Estimates, from a fitted model

For each compound: ML-estimated low-frequency dielectric constant; ML-estimated Young's modulus [GPa]; ML-estimated band gap energy [electron volts]; ML-estimated melting temperature T_m [kelvins]
CsHSe0.18S0.82O4, 5.5, 21.1, 6.27, 630
BiFe0.6Sc0.4O3, 47.0, 121, 2.15, 1400
FeCuAsO5, 10.9, 120, 2.40, 1300
MoS2Co2O10 (Pnma, orthorhombic), 8.4, 83, 2.67, 1000
BaW3SeO13, 14.8, 82, 3.57, 1200
BaSi(AsO4)2, 8.8, 112, 5.35, 1400
Rb2Al2Bi2O7 (P21/c), 11.1, 61, 3.71, 1200
CoWMoO6, 19.0, 184, 1.70, 1600
Ba2ErTa0.2Nb0.8Ce0.018O6.036, 37.2, 210, 3.80, 2600
Dy3NaO15Ta4, 25.1, 187, 4.50, 2000
Sr3CaNb2O9, 32.8, 177, 3.88, 2300
BeCu2H3O3F3, 6.2, 83, 3.54, 880
Ba2HoNbDy0.0018Ce0.0162O6.036, 39.7, 209, 3.79, 2700
lithium chlorate (LiClO3), 5.7, 38.6, 8.09, 500
Sr2TeF2, 9.5, 70, 3.55, 1600
AlGeTe4Se (R-3), 20.1, 34.9, 0.90, 880
CaSn(GeO3)3, 9.2, 118, 4.73, 1700
NiH5C2O4Cl, 4.48, 39.5, 4.14, 610
Cd3Si2Se2S5, 9.5, 47.7, 2.88, 1200
thallium(III) selenide (Tl2Se3), 28.3, 23.7, 1.08, 650
V2Mn2Se2O11, 12.9, 69, 2.03, 980
PbTi0.4Hf0.6O3, 277, 122, 3.62, 1600
CrNb0.8Ta0.2O4, 19.9, 269, 2.43, 2100
Eu4Ta3Ge3B3O24, 15.1, 167, 3.38, 1700
Zn1.96Cu0.04SiO4, 6.5, 106, 5.00, 1800
NdIO, 12.2, 56, 4.45, 1700
SiHgN2, 12.8, 196, 2.58, 1400
Zn1.9Co0.1GeO4, 7.5, 89, 4.23, 1700
Ga2As3H3O9, 7.4, 56, 4.77, 730
Ca3As2O8, 14.8, 107, 5.40, 1800
Na2BaV4O12, 8.9, 56, 2.75, 1100
Cu(Bi19O29)2, 34.6, 72, 2.59, 1100